Approximate values from a learned model (not simulated directly):

We ran ML-r2SCAN+rVV10 on Mo2HgCaO8 in R32 and found that its estimated band gap volume deformation potential is 1.41 eV.

We ran ML-r2SCAN+U on ScCoO3 in P-1 and found that its band gap pressure coefficient is -2 meV/GPa.

We ran ML-r2SCAN on RhZnNb4 in P21212 and found that its largest principal value of ω_p is 3.75 eV.

When Y2TiNbSi2 in C222 is calculated with ML-r2SCAN, the estimated electronic band gap E_g with SOC included is 0.00 eV.

When rubidium diuranate (Rb2U2O7) in C2/m is calculated with ML-r2SCAN shifted to the HSE06 gap + SOC, the ideal PCE at 0.5 μm absorber thickness (direct transitions only) is 1.4 %.

When melt-quenched amorphous GeO2–ZrO2–ZnO–Bi2O3 (64.6 mol% GeO2, 19.8 mol% ZrO2, 11.5 mol% ZnO, 4.2 mol% Bi2O3) is calculated with ML-r2SCAN+rVV10 (remark: a learned potential made the glass), the average bond length d_avg is 1.929 Å.

When SrZr6O2F22 in P63mc is calculated with ML-r2SCAN, the valence-band hole effective mass within the ab plane is 35 m₀.

When Cu2KICl2 in P21/m is calculated with ML-HSE06, the birefringence Δn is 0.097.

When Cu3La in Pmmn is calculated with ML-r2SCAN, the plasmonic figure of merit −ε′/ε″ at 633 nm is 0.63.

We ran ML-r2SCAN+rVV10 on VCu3P2 in C2/m and found that its P(E_F) is 8 %.

When CuCaOF2 in P2/m is calculated with ML-r2SCAN, the cohesive energy per atom is 4.78 eV/atom.

We ran ML-r2SCAN+U on Fe6Mg3CaAs2P6O34 in P-1 and found that its saturation magnetisation μ_0M_s is 0.004 T.